Estimated by a model fitted to DFT

ML-predicted r2SCAN+rVV10 predicts that the Fd-3m bismuth ruthenate (111)/Pm-3m iron rhodium (111) interface has a work of separation of 2.99 J/m². ML-predicted r2SCAN+rVV10 gives the P63/mmc ruthenium(0001)/P63/mmc BaAgP(0001) interface (remark: this method failed a lab check: work of separation) a work of separation of 1.05 J/m². ML-predicted r2SCAN+rVV10 predicts that the P-3m1 Zr5Te6(11-20)/Fm-3m cesium hexachlorostannate (110) interface (remark: this method failed a lab check: work of separation) has a work of separation of 1.13 J/m². ML-predicted r2SCAN+rVV10 gives the I41/amd thorium tetrachloride (101)/I-42d silver aluminum selenide (110) interface a work of separation of 0.46 J/m². ML-predicted r2SCAN+rVV10 predicts that the Im-3m iron(110)/Fm-3m potassium bromide (100) interface (remark: this method failed a lab check: work of separation) has a work of separation of 0.31 J/m². ML-predicted r2SCAN+rVV10 gives Li(110) on Ta-ended TaN(0001) (tungsten carbide structure) (remark: this method has passed no lab check, and failed one on pairs that react) a work of separation of 2.66 J/m². ML-predicted r2SCAN+rVV10 gives the Cmcm Zr3AlN(001)/P6/mmm zirconium diboride (10-11) interface a work of separation of 3.07 J/m². ML-predicted r2SCAN+rVV10 predicts that Pa-3 CoS2(100) on Fm-3m Cu(100) has a work of separation of 1.93 J/m². ML-predicted r2SCAN+rVV10 gives Fm-3m Na2S(110) on I-42d AgGaSe2(101) a work of separation of 0.78 J/m². ML-predicted r2SCAN+rVV10 predicts that the P6/mmm CoSn(0001)/Fddd RuGa2(001) interface (remark: this method failed a lab check: work of separation) has a work of separation of 4 J/m². ML-predicted r2SCAN+rVV10 gives the Pm-3m YPt3(100)/I4/mmm VNi3(001) interface a work of separation of 5.52 J/m². ML-predicted r2SCAN+rVV10 predicts that the Pmmn TaNi3(100)/P63/mmc ZrNi3(0001) interface has a work of separation of 5 J/m². ML-predicted r2SCAN+rVV10 gives the P4/mmm iron platinum (101)/P63/mmc samarium(0001) interface a work of separation of 3.35 J/m². ML-predicted r2SCAN+rVV10 predicts that copper(001) deposited on fluorite-type cobalt disilicide (111) (remark: this method has passed no lab check, and failed one on pairs that react) has a work of separation of 3.27 J/m². ML-predicted r2SCAN+rVV10 predicts that niobium(110) deposited on TiAl-terminated antiperovskite-type Ti3AlC(001) (remark: this method has passed no lab check, and failed one on pairs that react) has a work of separation of 3.41 J/m². ML-predicted r2SCAN+rVV10 gives I4/mcm Nb5Si3(110) on P21/m ZrS3(001) (remark: this method failed a lab check: work of separation) a work of separation of 3.11 J/m². ML-predicted r2SCAN+rVV10 predicts that the C2/m titanium monoxide (20-1)/I4/m Ti4O5(101) interface has a work of separation of 2.16 J/m². ML-predicted r2SCAN+rVV10 predicts that Cmcm Y3Ge4(001) on P63mc MoN(10-11) has a work of separation of 3.07 J/m². ML-predicted r2SCAN+rVV10 gives Fm-3m Cu(111) on Fd-3m HfW2(111) a work of separation of 4.19 J/m². ML-predicted r2SCAN+rVV10 predicts that iron(110) deposited on baryte-type barium sulfate (100) (remark: this method failed a lab check: a work of adhesion's change between two substrates) has a work of separation of 0.71 J/m². ML-predicted r2SCAN+rVV10 gives the Pm-3m barium stannate (100)/F-43m LiAlSi(100) interface a work of separation of 3.24 J/m². ML-predicted r2SCAN+rVV10 gives the Fd-3m TiW(110) [bcc (110)]/P-4m2 Si3Ge(112) [diamond structure (110)] interface (remark: this method failed a lab check: work of separation) a work of separation of 3.66 J/m². ML-predicted r2SCAN+rVV10 predicts that lanthanum(111) deposited on alumina(0001) (corundum type) (remark: this method failed a lab check: a work of adhesion's change between two substrates) has a work of separation of 1.9 J/m². ML-predicted r2SCAN+rVV10 predicts that sodium(110) deposited on N-terminated tantalum nitride (10−12) (tungsten carbide type) (remark: this method has passed no lab check, and failed one on pairs that react) has a work of separation of 1.36 J/m².